Estimates, from a fitted model

Table. ML-estimated energy gap [electron volts].
Al₀.₂₅B₀.₇₅N 6.1
KTaFe2S5 1.1
AlCuP₂Se₆ (Pbca) 2.1
Cd₂S₄Si 3.1
CuSb(VSe3)2 0.50
ZnHg₃S₂Cl₁.₆Br₂.₄ 2.5
Mg0.58Cu0.42Ti2O5 2.2
Ba₀.₇₅Hg₀.₂₅S 2.6
I₀.₂₄BiOCl₀.₇₆ 2.3
CaHg3(OBr2)2 2.5
CDy₆K₂O₁₂ 5.1
Cs1.88Rb0.12AgBr2I 3.5
Cu₂O₄Pb 1.2
Y0.9Sc2.1AuO6 2.7
SnZr₀.₇₂Ti₀.₂₈Se₃ 0.8
Na₀.₄Tl₀.₆BiS₂ 0.9
Cs₄Ge₅SeTe₆ 1.1
Al₅S₁₂Y₃ (P2₁/m) 3.3
AsBa₂Cd₂KS₇ 2.7
Eu₁.₄Tm₀.₆CuB₄O₁₀ 3.0
Cl₄H₂Na₂OSn 4.1
Cr₆Eu₃Fe₂Li₂O₁₆ 1.4
Eu0.8Sr0.2H2 1.8
Na₂.₁K₀.₉AgSn₃Se₈ 1.8